Learned estimates of DFT results for known or invented materials (not calculations):

SrHfO3/BaxSr1−xTiO3 (x = 0.5) interface, coherently strained to (001)-oriented GdScO3
functional: an ML model of a dielectric-dependent hybrid + SOC
remark: this method failed a lab check
VBM of SrHfO3 relative to Ba0.5Sr0.5TiO3: -0.79 eV

KxNa1−xTaO3 (x = 0.5)/PbHfxGe1−xO3 (x = 0.25) interface, coherently strained to (001)-oriented KTa0.5Nb0.5O3
functional: an ML model of a dielectric-dependent hybrid + SOC
remark: this method failed a lab check
VBM of K0.5Na0.5TaO3 relative to PbHf0.25Ge0.75O3: -0.92 eV

Y0.5Bi0.5LuO3/SrZr0.75Ti0.25O3 on PbSnO3(001)
functional: an ML model of a dielectric-dependent hybrid + SOC
remark: this method failed a lab check
VBM of Y0.5Bi0.5LuO3 relative to SrZr0.75Ti0.25O3: 1.27 eV

β-Al1.25In0.25Ga0.5O3/β-AlInxGa1−xO3 (x = 0.5) interface, coherently strained to (−201)-oriented β-Ga2O3
functional: an ML model of a dielectric-dependent hybrid + SOC
remark: this method failed a lab check
VBM of β-Al1.25In0.25Ga0.5O3 relative to β-AlIn0.5Ga0.5O3: -0.37 eV

SrSnxTi1−xO3 (x = 0.5)/LaAlxSc1−xO3 (x = 0.5) interface, coherently strained to (001)-oriented K0.5Na0.5Ta0.25Nb0.75O3
functional: an ML model of a dielectric-dependent hybrid + SOC
remark: this method failed a lab check
VBM of SrSn0.5Ti0.5O3 relative to LaAl0.5Sc0.5O3: -0.27 eV

SrxPb1−xTiO3 (x = 0.5)/SrxPb1−xSnO3 (x = 0.5) interface, coherently strained to (001)-oriented GdScO3
functional: an ML model of a dielectric-dependent hybrid + SOC
remark: this method failed a lab check
VBM of Sr0.5Pb0.5TiO3 relative to Sr0.5Pb0.5SnO3: 0.48 eV

CaSnO3/Sr0.5Ca0.5Zr0.5Ti0.5O3 interface, coherently strained to (001)-oriented K0.5Ag0.5TaO3
functional: an ML model of a dielectric-dependent hybrid + SOC
remark: this method failed a lab check
VBM of CaSnO3 relative to Sr0.5Ca0.5Zr0.5Ti0.5O3: -0.55 eV

CaZrO3/Sr0.5Pb0.5Sn0.75Ti0.25O3 on Ba0.5Pb0.5Hf0.25Sn0.75O3(001)
functional: an ML model of a dielectric-dependent hybrid + SOC
remark: this method failed a lab check
VBM of CaZrO3 relative to Sr0.5Pb0.5Sn0.75Ti0.25O3: -0.96 eV

BaZrO3/BaZrxHf1−xO3 (x = 0.75) interface, coherently strained to (001)-oriented LaInO3
functional: an ML model of a dielectric-dependent hybrid + SOC
remark: this method failed a lab check
VBM of BaZrO3 relative to BaZr0.75Hf0.25O3: -0.01 eV

β-AlInxGa1−xO3 (x = 0.25)/β-Ga2O3 interface, coherently strained to (001)-oriented β-AlGaO3
functional: an ML model of a dielectric-dependent hybrid + SOC
remark: this method failed a lab check
VBM of β-AlIn0.25Ga0.75O3 relative to β-Ga2O3: -0.09 eV

Sr0.5Pb0.5Ti0.75Ge0.25O3/AgTaO3 interface, coherently strained to (001)-oriented KTaO3
functional: an ML model of a dielectric-dependent hybrid + SOC
remark: this method failed a lab check
VBM of Sr0.5Pb0.5Ti0.75Ge0.25O3 relative to AgTaO3: 0.35 eV

β-AlInxGa1−xO3 (x = 0.25)/β-Al0.25In0.25Ga1.5O3 interface, coherently strained to (−201)-oriented β-Al0.25Ga1.75O3
functional: an ML model of a dielectric-dependent hybrid + SOC
remark: this method failed a lab check
VBM of β-AlIn0.25Ga0.75O3 relative to β-Al0.25In0.25Ga1.5O3: -0.18 eV